Output of a DFT surrogate for materials that may not exist (not simulated directly)

amorphous C62N38 (2.018 g/cm3) by ML-r2SCAN+rVV10 (remark: a learned potential made the glass) -> ΔE_form 0.04 eV per atom
amorphous TiO2-ZnO-Nb2O5 (25.8 mol% ZnO and 7.5 mol% Nb2O5, balance TiO2) by ML-r2SCAN with HSE06's shift (remark: a learned potential made the glass; this method failed a lab check) -> estimated Tauc-plot optical bandgap 4.06 eV
film of LaSe on GaSb (110) by ML-r2SCAN with HSE06 band edges (remark: this method failed a lab check) -> ΦBn 0.48 eV
amorphous Zr0.54Hf0.46O0.71N0.86 by ML-r²SCAN (remark: a learned potential made the glass) -> static dielectric constant 28.1
amorphous Si87Ca13 oxynitride with 11% N by ML-r2SCAN+rVV10 (remark: a learned potential made the glass) -> modulus of elasticity in tension 80 GPa
single-layer WS2 contacted by Nb (110) by ML-r2SCAN+rVV10 -> work of separation without relaxation 1.78 J m⁻²
interface between V3Nb and a-HfO2 by ML-r²SCAN (remark: a learned potential made the glass) -> ideal work of separation with unrelaxed surfaces 3.49 J m⁻²
PtAu3Zn8 intermetallic (space group Fmmm) by ML-r²SCAN -> shear modulus G 27.2 GPa
amorphous Si0.81P0.19O1.91N0.12 by ML-r2SCAN with HSE06's shift (remark: a learned potential made the glass; this method failed a lab check) -> estimated Tauc-plot optical bandgap 7.05 eV
amorphous Se50Sb29Te21 by ML-r2SCAN with HSE06's shift (remark: a learned potential made the glass; this method failed a lab check) -> estimated Tauc-plot optical bandgap 0.93 eV
single-layer ZrS3 contacted by Re (0001) by ML-r2SCAN+rVV10 -> work of separation without relaxation 3.40 J m⁻²
bilayer NbRuTe4 by ML-r2SCAN+rVV10 (remark: this method failed a lab check) -> work of separation 0.372 J m⁻²
CrSn2O12P2 (space group P2) by ML-r²SCAN -> high-frequency dielectric constant 3.14
Ni7SrB16O32 (space group C2) by ML-r2SCAN+U -> bulk modulus 188 GPa
Li5Zn2SiAgSe7(201) surface (space group C2/m), from the bulk band edges by ML-HSE06 -> ionisation energy 5.54 eV
Mg impurity in HCP Co at T = 400 K by ML-r²SCAN -> grain boundary segregation free energy -0.49 eV
amorphous Ge48Pb39Hf13 oxide by ML-r2SCAN+rVV10 (remark: a learned potential made the glass) -> modulus of elasticity in tension 47.2 GPa
InTaO4 (010) with a Pt (111) overlayer by ML-r2SCAN+rVV10 with HSE06 band edges -> ΦBn 2.37 eV
Tl10Sc8Se7S10 (space group I-42m) by ML-r2SCAN and r2SCAN+rVV10 -> static relative permittivity 30.5
BeCuSiO4(110) surface (space group C2221) by an ML model of the study of adsorption in HSE06+D4 (starting from r2SCAN's structures) -> adsorption energy E_ads of OH calculated using HSE06 with the D4 dispersion correction 1.34 eV
trigonal GaAsO4 (0001)/rhombohedral Al2O3 (01-12) heterojunction, lattice match 2 by ML-r2SCAN+rVV10 with HSE06 band edges -> VBO (film relative to the substrate) -0.95 eV
ZnTe0.375S0.625/In0.5625Al0.0625Ga0.375P (substrate: GaAs(001)) by ML-HSE06 with spin–orbit coupling (remark: this method failed a lab check) -> VBO (first layer relative to the second layer) 0.06 eV
KPd5 (space group P6/mmm), (10-12) surface by ML-r²SCAN -> surface energy per unit area 1.14 J m⁻²
monolayer GaS on Nb(100) by ML-r2SCAN+rVV10 -> work of separation without relaxation 5.94 J m⁻²